- Al2O3 with a crystalline Nb3ScC4 overlayer, with 7 interfacial O atoms per nm²: ML-r²SCAN (remark: a learned potential made the glass; this method failed a lab check) effective work function 4.34 eV